Estimates, from a fitted model

ML-estimated ΔH_f [eV/atom]
AuLiTe = -0.55
Mn2K3GeBr3O13 = -1.2
Ga41Ti8 = -0.28
Pd3MnO6 = -0.9
PPt = -0.57
RbB2I7Br2 = -0.47
GaH3 = 0.17
Rb2NaLuCl6 = -2.4
CeHoO3 = -3.9
AgCeCs2Cl6 = -2.2
SbIr = -0.33
PdSb3 (Pnma, #62) = -0.28
GeF3 = -2.4
AsBr2CeSe2 = -1.3
CaC = -0.22
Cs0.9Rb0.1Br = -2.1
HfTe6C4 = 0.21
SrMgC2O6 = -2.4
In4Be = 0.03
Mg3As2Se8 = -0.71
Cs3CO3F = -2.1
Co2AlY6 = -0.26
FeSb = -0.08
Mg6Tb4Ge3O18 = -3.1
Ga2S = -0.50
V4Yb3LuO16 = -3.1
AuCu3Te2 = -0.12
NdO2 = -3.2
Ag2ZrF6 = -2.7
Os2Er = -0.31
CeNaCs2Br6 = -2.2
CrMn3Cs3As5 = -0.52